crystal & symmetry & method & universal elastic anisotropy (A$_U$) \\
\hline
intermetallic PtAuZn$_4$ & P4/mmm, No. 123 & ML-r²SCAN & 4 \\
Sr$_3$Sb$_2$Te$_2$S$_4$ & P-3m1, No. 164 & ML-r²SCAN+rVV10 & 1.0 \\
intermetallic BaLaYTi$_8$ & P-42m, No. 111 & ML-r²SCAN & 1.3 \\
intermetallic LiRh$_4$Ga$_3$ & R-3m, No. 166 & ML-r²SCAN & 0.06 \\
intermetallic ScTiCo$_4$ & F-43m, No. 216 & ML-r²SCAN & 1.2 \\
Cu$_2$ZrTe$_3$ (copper zirconium telluride) & C2/m, No. 12 & ML-r²SCAN & 0.4 \\
Y$_2$Hf$_8$Zr$_{10}$Ge$_6$N$_{11}$ & P3, No. 143 & ML-r²SCAN & 0.13 \\
intermetallic La$_4$Rh$_3$Ag & Pmm2, No. 25 & ML-r²SCAN & 1.4 \\
intermetallic YFe$_6$Al$_5$ & Immm, No. 71 & ML-r²SCAN & 1.0 \\
intermetallic CaPt$_2$Zn & R-3m, No. 166 & ML-r²SCAN & 0.4 \\
CrTi$_6$S$_{12}$ (chromium titanium sulfide) & C2/m, No. 12 & ML-r²SCAN & 0.4 \\
intermetallic Mg$_4$RhAg$_2$ & R-3m, No. 166 & ML-r²SCAN & 0.3 \\